Surrogate-model predictions

Crystal & Symmetry & Case & Method & Migration barrier [eV] \\
\hline
CdTe & F-43m & Br migration by the vacancy mechanism, zinc-blende, on Te's site, paired with a vacancy of Te, charge +3 & ML-predicted DFT (r2SCAN) & 1.11 \\